Hf6AuC4 in Cmcm, No. 63 by ML-r2SCAN → interband ε2 (3 eV) 11
SrGaAs in Pnma, No. 62 by ML-r2SCAN+D4 → Young's modulus 72 GPa
Sc4Cu2N in Fd-3m, No. 227 by ML-r2SCAN → interband ε2 (0.5 eV) 51
Na3Ca3Sb2P in P-62m, No. 189 by ML-HSE06 → estimated band gap with spin-orbit coupling 1.6 eV